These calculated values have been blurred a little, so none is exact

Crystal & Space group & System & Theory & Remark & Result \\
\hline
silicon & - & N on Si's site next to interstitial H & approximate HSE06 & - & binding energy (positive if they attract) (Fermi level at the valence band's top) 1.32 eV \\
wurtzite GaN & P63mc & substitutional Mn on the Ga sublattice beside a Cd_Ga substitution & approximate HSE06 & - & binding energy (positive if they attract) (between neutral defects) 1.57 eV \\
Hf0.5Zr0.5O2 in hafnia's polar orthorhombic form, with Hf and Zr in alternate (001) planes & - & N on O's site next to W on Hf's site & approximate HSE06 & a level of N_O–W_Hf may be missing & complex binding energy, N_O(+1) + W_Hf(+2) → N_O–W_Hf(+3) 0.29 eV \\
4H-SiC & - & nearest-neighbor pair of an O atom at an interstitial site and a B atom occupying a C site & approximate HSE06 & - & binding energy (positive if they attract) (between neutral defects) 1.85 eV \\
monoclinic ZrO2 & - & Al on the Zr site paired with Cl substituting for O & approximate HSE06 & the host may rearrange around Al_Zr–Cl_O(+4); the host may rearrange around Al_Zr(+1); the host may rearrange around Cl_O(+3) & binding energy evaluated at the host's own trapped hole's level 1.63 eV \\
baddeleyite-type HfO2 & - & tin at a hafnium site paired with a Cu_i interstitial & approximate HSE06 & some electrons of Sn_Hf–Cu_i(-3) may be the host's own; the host may rearrange around Sn_Hf–Cu_i(-3) & binding energy (attraction positive) for Sn_Hf(-2) + Cu_i(-1) → Sn_Hf–Cu_i(-3) 0.09 eV \\
crystalline InGaZnO4, with Ga and Zn ordered in rows & - & Li on Zn's site next to Zn on Ga's site & approximate HSE06 & - & pair binding energy (Li_Zn(0) + Zn_Ga(0) → Li_Zn–Zn_Ga(0)) -0.11 eV \\
α-quartz GeO2 & P3121 & nearest-neighbor pair of yttrium substituting for germanium and nitrogen at an oxygen site & approximate HSE06 & N_O–Y_Ge can rearrange into a lower defect; Y_Ge can rearrange into a lower defect & binding energy associated with N_O(-1) + Y_Ge(-1) → N_O–Y_Ge(-2) -1.02 eV \\
α-quartz SiO2 & - & nearest-neighbor pair of nitrogen at an oxygen site and substitutional fluorine on the oxygen sublattice & approximate HSE06 & F_O–N_O(0) has rearranged away from the named sites & binding energy of the 0 complex 3.62 eV \\
α-SnO & P4/nmm & Y occupying one Sn site immediately neighbouring Na at a site normally held by Sn & approximate HSE06 & - & charge-conserving binding energy for Na_Sn(-1) + Y_Sn(+1) → Na_Sn–Y_Sn(0) 0.38 eV \\
zinc-blende GaAs & - & vacant As site with the Ga-on-As substitution as its nearest neighbour & approximate HSE06 & Ga_As–v_As can rearrange into a lower defect; v_As can rearrange into a lower defect & binding energy (positive if they attract) (Ga_As(0) + v_As(+1) → Ga_As–v_As(+1)) 0.63 eV \\
bixbyite In2O3 & - & C_O-Zr_In pair & approximate HSE06 & - & binding energy, neutral complex from neutral partners -0.3 eV \\
α-Al2O3 & - & Ca on Al's site next to Y on Al's site & approximate HSE06 & - & binding energy for E_F pinned at mid-gap 0.45 eV \\
wurtzite ZnO & - & 1NN complex of S at a site normally held by O with a vacancy on the Zn sublattice & approximate HSE06 & S_O–v_Zn(+4) can rearrange into a lower defect; S_O–v_Zn(+4) may not be converged; S_O–v_Zn can rearrange into a lower defect; the host may rearrange around S_O(+2) & energy released by the reaction S_O(+2) + v_Zn(+1) + h⁺ → S_O–v_Zn(+4) 5.82 eV \\